compound & symmetry & case & functional & remark & result \\
\hline
Pd$_{2}$NaF$_{5}$ & Imma & - & ML-HSE06 hybrid DFT & - & predicted VBM–CBM gap 2.5 eV \\
Sr$_{0.5}$Ca$_{0.5}$SnO$_{3}$/KTaO$_{3}$ grown on PrScO$_{3}$(001) & - & - & an ML model of a dielectric-dependent hybrid+SOC & this method failed a lab check & band offset CBM(KTaO$_{3}$) − CBM(Sr$_{0.5}$Ca$_{0.5}$SnO$_{3}$) -0.3 eV \\
a-Si$_{0.65}$Zr$_{0.2}$Al$_{0.15}$O$_{0.679}$N$_{0.83}$ & - & - & ML-r²SCAN+rVV10 & a learned potential made the glass & density ρ 3.5 g/cm^3 \\
Ba$_{2}$AsSe & I4$_{1}$/amd & $\mathrm{V_{Ba}}$ center & ML-HSE06 hybrid DFT & further charges may be stable & acceptor level (0/-1) above E$_{v}$ 0.4 eV \\